Estimates from a network trained on simulations for real and hypothetical materials (not first-principles results).

monolayer InSe on a HfTe2 electrode
functional: ML-r2SCAN+rVV10 with HSE06 band edges
remark: this method failed a lab check
barrier height ΦBn: 0.81 eV

non-crystalline aluminum lanthanum zirconium oxide (Al0.67La0.25Zr0.08O1.54)
functional: ML-r2SCAN+rVV10
remark: a learned potential made the glass
Young's modulus: 114 GPa

WB2(0001)/MgS(100)
functional: ML-r2SCAN+rVV10
remark: this method failed a lab check
work of separation: 1.62 J/m^2

Ca12Ge4Sb2N3 (F222)
functional: ML-r²SCAN
bare plasma frequency ωpl: 1.05 eV

Ba2MnS6H6 (P21/c)
functional: ML-r2SCAN+U and HSE06
static k value: 10.6

non-crystalline Pb-Ta-O (cation ratio Pb:Ta = 86:14)
functional: ML-r2SCAN+rVV10
remark: a learned potential made the glass
energy of formation ΔEf: -1.63 eV/atom

Te(10-10) contacted by CaAg(010)
functional: ML-r2SCAN+rVV10 with HSE06 band edges
remark: this method failed a lab check
barrier height ΦBn: 0.24 eV

PbZrO3/BiInO3 heterojunction on SrZrO3(001)
functional: an ML model of a dielectric-dependent hybrid + SOC
remark: this method failed a lab check
conduction band offset Ec(second layer) − Ec(first layer): -0.07 eV

I41md TaAs(103) on Fm-3m GeTe(100)
functional: ML-r2SCAN+rVV10 with HSE06 band edges
remark: this method failed a lab check
barrier height ΦBn: 0.43 eV

InAs/In0.375Al0.625As0.8125Sb0.1875 heterojunction on GaSb(110)
functional: ML-HSE06 + SOC
remark: this method failed a lab check
conduction band offset Ec(second layer) − Ec(first layer): 0.63 eV

MgMn2ZnSbPdO9 (R3)
functional: ML-r2SCAN+rVV10
predicted E_gap: 0.56 eV

ScSrF5 (Immm), temperature: 300
functional: ML-r²SCAN
mean κ_lat at 300 K with no phonon–isotope scattering (r2SCAN phonon BTE): 2.17 W/(m K)

CoAgNaBr4 (I-4)
functional: ML-r2SCAN+U+rVV10
electron effective mass: 20.8 m0

Sc3TiRh4SbTe3 (P-43m), interstitial Li
functional: an ML model of the study of a defect (r2SCAN+rVV10, against HSE06's band edges)
remark: further charges may be stable
mid-gap defect formation energy in the most favourable chemical-potential limit: 1.37 eV

Y3TaO7(100)/BaSnF6(01-12) interface
functional: ML-r2SCAN+rVV10 with HSE06 band edges
valence band offset Ev(film) − Ev(substrate): 4.30 eV

AgPd (Fd-3m)
functional: ML-r²SCAN
bare plasma frequency ωpl: 6.26 eV

Ti(0001) on a La2SiO5(100) substrate
functional: ML-r2SCAN+rVV10 with HSE06 band edges
barrier height ΦBn: 1.52 eV

Ti solute in hcp Co at 400 K
functional: ML-r²SCAN
free energy change per solute atom on segregation from the bulk to grain boundaries: -0.34 eV

NbPd3 deposited on AlGaAs2(001)
functional: ML-r2SCAN with HSE06 band edges
remark: this method failed a lab check
barrier height ΦBn: 0.92 eV

BiSb3S6 (R-3m), interstitial H
functional: an ML model of the study of a defect (r2SCAN+rVV10, against HSE06's band edges)
remark: further charges may be stable
mid-gap defect formation energy in the most favourable chemical-potential limit: 0.62 eV

WB2 deposited on BP(001)
functional: ML-r2SCAN with HSE06 band edges
remark: this method failed a lab check
barrier height ΦBn: 1.14 eV

BeCdSe2 (Pna21)
functional: ML-r²SCAN
high-frequency relative permittivity: 6.06

Os(0001) on an YTaO4(010) substrate
functional: ML-r2SCAN+rVV10
remark: this method failed a lab check
work of separation: 0.91 J/m^2

Sc2FeSi9Rh6 (R-3m)
functional: ML-r²SCAN
ρ(300 K): 42.2 uOhm cm